Task: estimate the ML-r2SCAN with HSE06 band edges result for Se on P's site in SrP2 (P21/c) (remark: further charges may be stable).
Answer: acceptor level (0/-1) below Ec 0.48 eV

Task: estimate the ML-r²SCAN result for hexagonal B2Ga5Ni6 (P-62m).
Answer: elastic stiffness C13 111 GPa